Estimated by a model fitted to DFT

{"compound": "Pnma TiB(001) on P63mc AlN(0001)A", "method": "ML-r²SCAN+rVV10", "remark": "this method failed a lab check: work of separation", "interfacial work of separation [J/m²]": 3.3}